ML-r2SCAN meta-GGA gives monoclinic Co$_3$Fe$_9$Ni$_3$P$_{24}$Zn$_{10}$ (space group No. 10) a figure of merit ρ$_{0λ}$ of 48.9 ×10⁻¹⁶ Ω m². ML-r2SCAN meta-GGA gives trigonal Ac$_8$CGeSn$_6$Ti$_3$ (space group No. 156) a figure of merit ρ$_{0λ}$ of 91 ×10⁻¹⁶ Ω m². ML-r2SCAN meta-GGA gives orthorhombic Cu$_5$Pt$_6$W (space group No. 65) a figure of merit ρ$_{0λ}$ of 14.7 ×10⁻¹⁶ Ω m². ML-r2SCAN meta-GGA gives hexagonal C$_2$MgZr$_3$ (space group No. 194) a figure of merit ρ$_{0λ}$ of 21.2 ×10⁻¹⁶ Ω m². ML-r2SCAN meta-GGA gives rhombohedral B$_2$La$_3$Pd$_7$ (space group No. 166) a figure of merit ρ$_{0λ}$ of 18.0 ×10⁻¹⁶ Ω m². ML-r2SCAN meta-GGA predicts that monoclinic Au$_2$In$_3$Pt$_2$Y (space group No. 8) has a figure of merit ρ$_{0λ}$ of 16.7 ×10⁻¹⁶ Ω m². ML-r2SCAN meta-GGA gives trigonal As$_2$CoZr$_2$ (space group No. 164) a figure of merit ρ$_{0λ}$ of 32.7 ×10⁻¹⁶ Ω m². ML-r2SCAN meta-GGA gives Y3ZnAg4 (space group P4/mmm) a figure of merit ρ$_{0λ}$ of 13.9 ×10⁻¹⁶ Ω m². ML-r2SCAN meta-GGA gives orthorhombic MgSrTl$_6$ (space group No. 38) a figure of merit ρ$_{0λ}$ of 16.1 ×10⁻¹⁶ Ω m². ML-r2SCAN meta-GGA predicts that tetragonal CuFe$_4$Ge$_6$Pd$_{17}$Sc$_2$ (space group No. 119) has a figure of merit ρ$_{0λ}$ of 21.7 ×10⁻¹⁶ Ω m². ML-r2SCAN meta-GGA gives tetragonal BaSr$_8$ (space group No. 139) a figure of merit ρ$_{0λ}$ of 31.5 ×10⁻¹⁶ Ω m². ML-r2SCAN meta-GGA predicts that orthorhombic CoCu$_2$Nb$_4$Zn (space group No. 25) has a figure of merit ρ$_{0λ}$ of 18.1 ×10⁻¹⁶ Ω m².